Estimates for ideal, clean interfaces

Calculations on TaN(10$\bar{1}$0) [P$\bar{6}$2m] on a monoclinic ScAl$_{3}$N$_{4}$(010) [wurtzite (11-20)] substrate with surrogate r2SCAN+rVV10 (remark: this method failed a lab check: work of separation) yield a work of separation of 2.73 J/m².
With surrogate r2SCAN+rVV10, we obtain for cubic BaF$_{2}$(111) on a trigonal Li$_{2}$CeP$_{2}$(0001) substrate a work of separation of 0.91 J/m².
Calculations on orthorhombic MgTi$_{2}$O$_{5}$(001) on a wurtzite-stannite Cu$_{2}$MgSiS$_{4}$(010) substrate with surrogate r2SCAN+rVV10 yield a work of separation of 0.46 J/m².
With surrogate r2SCAN+rVV10, we obtain for CuPd(110) on SiC(10−10) (4H structure) (remark: this method failed its lab check) a work of separation of 3.14 J/m².
With surrogate r2SCAN+rVV10, we obtain for the interface between Os(0001) and CoSi$_{2}$(110) (fluorite structure) (remark: this method has passed no lab check, and failed one on pairs that react) a work of separation of 4.51 J/m².
Calculations on the interface between Ga(010) and Ti$_{2}$N(110) (anti-rutile structure) with surrogate r2SCAN+rVV10 (remark: this method has passed no lab check, and failed one on pairs that react) yield a work of separation of 3.27 J/m².
Calculations on cubic Nb$_{3}$Pt(110) on a cubic InAs(110) substrate with surrogate r2SCAN+rVV10 (remark: this method failed a lab check: work of separation) yield a work of separation of 2.81 J/m².
Calculations on the interface between Ti(0001) and RhSi(110) (FeSi structure) with surrogate r2SCAN+rVV10 (remark: this method has passed no lab check, and failed one on pairs that react) yield a work of separation of 4.28 J/m².
With surrogate r2SCAN+rVV10, we obtain for Cmcm Pd3Te2(010) on Fd-3m YIr2(110) a work of separation of 3.1 J/m².
Calculations on Fd-3m Si(110) on Pm-3m PbTiO3(110) with surrogate r2SCAN+rVV10 yield a work of separation of 2.12 J/m².
Calculations on tetragonal TiAl(110) on a monoclinic CoGe(001) substrate with surrogate r2SCAN+rVV10 yield a work of separation of 4.35 J/m².
With surrogate r2SCAN+rVV10, we obtain for Fm-3m LaBi(100) on P-3m1 Co2AlSi2(11-20) a work of separation of 1.73 J/m².